Machine-learning estimates, not calculations

Compound & Theory & Remark & Work of separation per unit area [J m-2] \\
\hline
P63/mmc V2AlC(10-10) on Pm-3n V3Si(111) & ML-r²SCAN+rVV10 & - & 3.06 \\
MgCu2-type NdPt2(110)/cubic Li2S(110) junction & ML-r²SCAN+rVV10 & this method failed a lab check: work of separation & 1.21 \\
tetragonal ZrS(001)/tetragonal BaMoO4(101) junction & ML-r²SCAN+rVV10 & this method failed a lab check: work of separation & 0.6 \\
hexagonal Ru(0001)/tetragonal Cu2ZnGeSe4(001) junction & ML-r²SCAN+rVV10 & this method failed a lab check: work of separation & 1.86 \\